* ScCuAuSn (F-43m): ML-DFT (r2SCAN) (remark: probably metallic, and in good metals electrons carry most of the heat) κ_ph,min 0.57 W/(m K)
* FrCo3RuF12 (P212121): ML-r2SCAN+rVV10 κ_ph,min 0.76 W/(m K)
* Cs2AgCrF6 (Fm-3m): ML-r2SCAN+U κ_ph,min 0.63 W/(m K)
* VCrP2 (Amm2): ML-DFT (r2SCAN) (remark: probably metallic, and in good metals electrons carry most of the heat) κ_ph,min 1.6 W/(m K)
* Sn4AsN2S (P2/m): ML-r2SCAN+rVV10 (remark: probably metallic, and in good metals electrons carry most of the heat) κ_ph,min 0.83 W/(m K)
* BaSrCaTe3 (P-3m1): ML-r2SCAN+rVV10 κ_ph,min 0.39 W/(m K)
* GdZn2Ga7Ni6Ru (C2): ML-DFT (r2SCAN) (remark: probably metallic, and in good metals electrons carry most of the heat) κ_ph,min 1.0 W/(m K)
* Ba5Sc2Sn2Sb8 (Pmm2): ML-r2SCAN+rVV10 (remark: probably metallic, and in good metals electrons carry most of the heat) κ_ph,min 0.36 W/(m K)
* LaPdCu2 (Pmma): ML-DFT (r2SCAN) (remark: probably metallic, and in good metals electrons carry most of the heat) κ_ph,min 0.58 W/(m K)
* Fe5RuRh4 (P4/mmm): ML-DFT (r2SCAN) (remark: probably metallic, and in good metals electrons carry most of the heat) κ_ph,min 1.2 W/(m K)
* Ta16AlFe2Ni (P4/nmm): ML-DFT (r2SCAN) (remark: probably metallic, and in good metals electrons carry most of the heat) κ_ph,min 0.74 W/(m K)
* ThNiRhMg (Pmmm): ML-DFT (r2SCAN) (remark: probably metallic, and in good metals electrons carry most of the heat) κ_ph,min 0.62 W/(m K)
* YPtIn6 (P4/mmm): ML-DFT (r2SCAN) (remark: probably metallic, and in good metals electrons carry most of the heat) κ_ph,min 0.42 W/(m K)
* La3NiGa3Ge2 (P-62m): ML-DFT (r2SCAN) (remark: probably metallic, and in good metals electrons carry most of the heat) κ_ph,min 0.58 W/(m K)
* MgTiO3 (Imma): ML-DFT (r2SCAN) κ_ph,min 2.2 W/(m K)
* CsGaOF2 (Pbcm): ML-DFT (r2SCAN) κ_ph,min 0.56 W/(m K)